Rough figures, taken from calculations and perturbed at random

Q: What does approximate HSE06 give for Mg at a Hf site next to substitutional Mg on the Hf sublattice in monoclinic HfO2 in P21/c (remark: Mg_Hf–Mg_Hf(-4) may not be converged)?
A: The transition level above valence band (-2/-4) is 1.84 eV.

Q: What does approximate HSE06 give for F at an interstitial site next to substitutional P on the N site in wurtzite GaN in P63mc (remark: F_i can rearrange into a lower defect)?
A: The binding energy at E_F = mid-gap is 0.06 eV.

Task: estimate the approximate HSE06 result for a complex of the Ti-on-Hf substitution and F substituting for O at nearest-neighbour separation in HfSiO4 in I41/amd.
Answer: stabilization energy of the pair in F_O(+1) + Ti_Hf(-1) → F_O–Ti_Hf(0) 0.84 eV

Q: What does approximate HSE06 give for a complex of a vacant Al site and a vacancy on the O site in theta-Al2O3 (remark: v_Al(+2) can rearrange into a lower defect; the host may rearrange around v_Al(+2))?
A: The equilibrium binding energy at the valence band's top is 0.69 eV.

Q: What does approximate HSE06 give for the O vacancy paired with interstitial H in rutile TiO2 in P42/mnm (remark: sensitive to the host's soft mode; the atom fills the vacancy)?
A: The binding energy in the neutral charge state is 0.67 eV.

Q: What does approximate HSE06 give for P replacing a Si atom beside O on the C site in beta-SiC?
A: The transition level above valence band (+2/+1) is 1.29 eV.

Task: estimate the approximate HSE06 result for a nearest-neighbor pair of a F atom at an interstitial site and a N atom occupying an O site in monoclinic ZrO2 (remark: N_O–F_i(+6) can rearrange into a lower defect; the host may rearrange around N_O–F_i(+6); N_O–F_i(+6) may not be converged; N_O–F_i can rearrange into a lower defect; F_i(+1) can rearrange into a lower defect; F_i can rearrange into a lower defect).
Answer: binding energy (attraction positive) for N_O(+5) + F_i(+1) → N_O–F_i(+6) 2 eV

Q: What does approximate HSE06 give for Ga on the Zn sublattice and N substituting for O side by side in InGaZnO4 in P2/m (an ordered alloy)?
A: The association energy for Ga_Zn(+1) + N_O(0) → Ga_Zn–N_O(+1) is 0.17 eV.

Q: What does approximate r2SCAN give for interstitially diffusing C with charge 0 in zinc-blende InP (unpaired electrons: 2) (remark: If the spin changes on the way, to 0 unpaired electrons, the barrier in r2SCAN could be as low as 1.05 eV; If the spin changes on the way, to 0 unpaired electrons, the barrier in HSE06 could be as low as 1.12 eV)?
A: The migration barrier (in all three dimensions) is 1.33 eV.

Task: estimate the approximate HSE06 result for a complex of the Be-on-Al substitution and the Mg_Al substitutional defect at nearest-neighbour separation in wurtzite AlN.
Answer: pair binding energy at total charge +1 0.05 eV

Task: estimate the approximate HSE06 result for the In-on-Ga substitution with substitutional Be on the Ga site as its nearest neighbour in β-Ga2O3.
Answer: energy lowering upon pairing, Be_Ga(0) + In_Ga(0) → Be_Ga–In_Ga(0) -0.07 eV

Q: What does approximate r2SCAN give for Ag(i) with charge +1 in ZrSiO4 (zircon-type)?
A: The rate-limiting migration barrier (along [0 0 1]) is 0.09 eV.

Q: What does approximate HSE06 give for a complex of Hf on the Y site and a Hf atom occupying an Y site in cubic Y2O3 in Ia-3?
A: The thermodynamic +2/+1 level above the valence band is 5.07 eV.

Q: What does approximate HSE06 give for a vacant Ge site next to interstitial O in zinc-blende SiGe (an ordered alloy) (remark: the host may rearrange around v_Ge–O_i(-1); v_Ge–O_i(-2) can rearrange into a lower defect; the host may rearrange around v_Ge–O_i(-2); v_Ge–O_i can rearrange into a lower defect)?
A: The ε(-1/-2) above the valence band maximum is 0.9 eV.

Q: What does approximate HSE06 give for a nearest-neighbor pair of a missing lanthanum atom and a magnesium atom occupying an aluminum site in rhombohedral LaAlO3?
A: The complex binding energy with E_F at mid-gap is -0.5 eV.

Q: What does approximate HSE06 give for a complex of a single O interstitial and a single Si vacancy at nearest-neighbour separation in β-Si3N4 (remark: v_Si–O_i(0) can rearrange into a lower defect; v_Si–O_i can rearrange into a lower defect; v_Si can rearrange into a lower defect)?
A: The binding energy (positive if they attract) (between neutral defects) is 2.58 eV.